Estimated by a model fitted to DFT

ML-predicted r²SCAN+rVV10 gives a Ni<sub>2</sub>Si(100)/Ca(110) junction a W<sub>sep</sub> of 2.72 J m⁻².

ML-predicted r²SCAN+rVV10 predicts that a Ni<sub>2</sub>Si(101)/Ti(10-10) junction has a W<sub>sep</sub> of 4.65 J m⁻².